Estimates for ideal, clean interfaces

- C2/m MgV2O6 (001) covered by F-43m AlP (110): ML-predicted r2SCAN+rVV10 separation work 0.93 J m⁻²
- P4/nmm ZrSiSe (001) covered by Pm-3n Mo3Ga (111): ML-predicted r2SCAN+rVV10 separation work 1.75 J m⁻²
- I4/mmm Pt2Si (100) covered by Fm-3m Rh (111): ML-predicted r2SCAN+rVV10 separation work 4 J m⁻²
- I4/mcm Zr2Ni(101) on Pna21 CdP2(100): ML-predicted r2SCAN+rVV10 (remark: this method failed a lab check: work of separation) separation work 2.84 J m⁻²
- Pm-3m ThRh3(100) on Fdd2 Sr3P4(100): ML-predicted r2SCAN+rVV10 (remark: this method failed a lab check: work of separation) separation work 4.33 J m⁻²
- Fm-3m Ni (110) covered by C2/m CuAl (11-2): ML-predicted r2SCAN+rVV10 separation work 4.15 J m⁻²
- Cmc2_1 Al4CO4 (110) covered by Fd-3m HfMo2 (111): ML-predicted r2SCAN+rVV10 (remark: this method failed a lab check: work of separation) separation work 2.29 J m⁻²
- Pm-3n V3Si (111) covered by P-3m1 Sc2C (0001): ML-predicted r2SCAN+rVV10 separation work 3.09 J m⁻²
- I-42m NiSi3P4 (100) covered by I-43d Bi4Si3O12 (100): ML-predicted r2SCAN+rVV10 separation work 1.4 J m⁻²
- Pm-3m NbRh3 (100) covered by Cmcm CaAg (010): ML-predicted r2SCAN+rVV10 separation work 2.66 J m⁻²
- P-3m1 Ag2F (01-11) covered by Pm-3m HfRu (110): ML-predicted r2SCAN+rVV10 separation work 2.74 J m⁻²
- I4/mmm SnF4 (001) covered by I4/mmm Na4OI2 (001): ML-predicted r2SCAN+rVV10 separation work 0.2 J m⁻²
- Pm-3m Ni3Si (111) covered by P6/mmm YB2 (10-11): ML-predicted r2SCAN+rVV10 separation work 3.31 J m⁻²
- Pnma NiSi (011) covered by R-3m LiPb (10-11): ML-predicted r2SCAN+rVV10 separation work 1.85 J m⁻²
- Fm-3m CaSe (100) covered by Pnma FeB (210): ML-predicted r2SCAN+rVV10 (remark: this method failed a lab check: work of separation) separation work 1.05 J m⁻²
- Im-3m Fe (100) covered by P4/mbm YB4 (100): ML-predicted r2SCAN+rVV10 separation work 2.3 J m⁻²
- P4/nmm PrOI (001) covered by Fm-3m ScAs (100): ML-predicted r2SCAN+rVV10 (remark: this method failed a lab check: work of separation) separation work 0.2 J m⁻²
- I4/mmm Sr2TiO4 (001) covered by Fm-3m Co2FeAl (100): ML-predicted r2SCAN+rVV10 (remark: this method failed a lab check: work of separation) separation work 0.81 J m⁻²
- Ce(111) on O-ended PtCoO2(0001) (delafossite structure): ML-predicted r2SCAN+rVV10 (remark: this method has passed no lab check, and failed one on pairs that react) ideal work of separation (W_sep) 5 J m⁻²
- Fm-3m Li2Se (111) covered by Fm-3m VN (100): ML-predicted r2SCAN+rVV10 (remark: this method failed a lab check: work of separation) separation work 0.55 J m⁻²
- C2/m Al2O3 (100) covered by P-4m2 CdZnTe2 (001) [zincblende (100)]: ML-predicted r2SCAN+rVV10 separation work 0.29 J m⁻²
- I4/mmm K2MgH4 (001) covered by I4/mcm Zr2Si (001): ML-predicted r2SCAN+rVV10 (remark: this method failed a lab check: work of separation) separation work 0.61 J m⁻²
- Pnma GeS (100) covered by P6_3/mmc Re (10-10): ML-predicted r2SCAN+rVV10 (remark: this method failed a lab check: work of separation) separation work 2.25 J m⁻²
- P-42_1m BaS3 (001) covered by P6_3/mmc PdTe (0001): ML-predicted r2SCAN+rVV10 (remark: this method failed a lab check: work of separation) separation work 0.93 J m⁻²
- Fm-3m ScSb (100) covered by P4/mmm MnGa (001): ML-predicted r2SCAN+rVV10 separation work 2.12 J m⁻²
- Pm-3m ZrIr3(111) on P-3m1 HfSe2(0001): ML-predicted r2SCAN+rVV10 (remark: this method failed a lab check: work of separation) separation work 1.36 J m⁻²
- AgMg (110) deposited on rock salt-type TaN (110): ML-predicted r2SCAN+rVV10 (remark: this method has passed no lab check, and failed one on pairs that react) ideal work of separation (W_sep) 2.76 J m⁻²
- Na (110) deposited on ZnF2 (110): ML-predicted r2SCAN+rVV10 (remark: this method failed a lab check: a work of adhesion's change between two substrates) ideal work of separation (W_sep) 1.5 J m⁻²
- Cmcm CaSO4 (001) covered by P6_3mc GaN (10-10): ML-predicted r2SCAN+rVV10 separation work 0.51 J m⁻²
- Pm-3m TiRu (111) covered by Pm-3n Nb3Sn (100): ML-predicted r2SCAN+rVV10 separation work 4.73 J m⁻²
- I-42d CdGeAs2 (100) covered by Pnma SrSnO3 (010): ML-predicted r2SCAN+rVV10 separation work 1.23 J m⁻²
- R-3m Ge4As2Te7 (0001) covered by P-31m Ta2N (0001): ML-predicted r2SCAN+rVV10 (remark: this method failed a lab check: work of separation) separation work 2.4 J m⁻²